Estimates, from a fitted model

ML-estimated formation enthalpy [eV atom⁻¹]:
Na<sub>4</sub>N -0.06
GaH3 0.17
Zr<sub>0.3</sub>Nb<sub>0.7</sub>N<sub>1.06</sub> -1.45
AlLi<sub>3</sub>Br<sub>6</sub> -1.70
SmMn<sub>0.06</sub>Co<sub>0.94</sub>O<sub>2.982</sub> -2.62
ZnTeO4 -1.38
Bi<sub>3</sub>Gd<sub>5</sub> -0.93
Fe<sub>2</sub>S<sub>0.9</sub>Se<sub>2.1</sub>O<sub>19.75</sub>H<sub>15.5</sub> -1.11